All values below are estimates from a machine-learned model of what the named method would give, not calculations or measurements. Some random noise has been added.

The film-substrate work of separation (including relaxation, with the impurity remaining on the surface where it is more stable) that surrogate r2SCAN+rVV10 assigns to rock salt-type LiF(110) covered first with an amount of Mn equivalent to 0.93 ML and then with In(101) (remark: this method failed a lab check: a work of adhesion's change between two substrates) is 0.5 J/m².
What does surrogate r2SCAN give for the relaxed film-substrate work of separation of Co(0001) on Al-ended Ti2AlN(0001) (211 MAX structure) with Al at 0.38 monolayer coverage trapped beneath the film (remark: not checked against measurements)? about 1.9 J/m2.
Surrogate r2SCAN+rVV10 relaxed interfacial work of separation for W(110) bonded to B-ended aluminium diboride-type HfB2(0001) with 1.3e15 O atoms per square centimetre in between (remark: this method has passed no lab check, and failed one on pairs that react): about 0.8 J/m2.
Question: For Sr2TiO4(001) (K2NiF4 structure) coated with Sb(0001), with 5.8 H atoms per square nanometre at the boundary (remark: not checked against measurements), what is the interfacial work of separation (both surfaces relaxed, impurity retained by the one that binds it more strongly) in surrogate r2SCAN? Answer: about 0.3 J/m².
In this work, the work of separation (relaxed separated slabs minus the joined interface, per unit area, with the impurity on its preferred side) for a layer of Pt(111) on a substrate of LaInO3(001) (orthorhombic perovskite structure) with S at 0.14 monolayer coverage sandwiched between them (remark: this method failed a lab check: a work of adhesion's change between two substrates) at the surrogate r2SCAN+rVV10 level is about 1.0 J/m².
If surrogate r2SCAN is used for the Sn(100)/W-ended tungsten carbide-type WC(0001) junction incorporating S at a coverage of 0.40 ML (remark: not checked against measurements), the resulting relaxed work of adhesion is about 0.8 J/m2.
What does surrogate r2SCAN give for the relaxed film-substrate work of separation of the Pd(001)/Sr-ended SrSnO3(010) (orthorhombic perovskite structure) stack with 3.1 atoms/nm² of Zr between the layers (remark: not checked against measurements)? about 1.72 J/m².
At the surrogate r2SCAN+rVV10 level, the interfacial work of separation (both surfaces relaxed, impurity retained by the one that binds it more strongly) for Pd(111)/PtCoO2(11-20) (delafossite structure) with 6.1 C atoms per square nanometre between film and substrate (remark: this method has passed no lab check, and failed one on pairs that react) is 2.38 J/m2.
If surrogate r2SCAN is used for V(110) deposited over 2.1 atoms/nm² of N on K-ended cubic perovskite-type KMgF3(001) (remark: not checked against measurements), the resulting separation energy per unit area (after relaxation, impurity kept on the side that minimizes the energy) is 0.12 J/m2.
Density functional theory with surrogate r2SCAN+rVV10 puts the work of separation after relaxation for the In(101)/SiC(11-20) (4H structure) interface after the addition of 4.7e14 C atoms per square centimetre (remark: this method failed its lab check) at 1.4 J/m2.
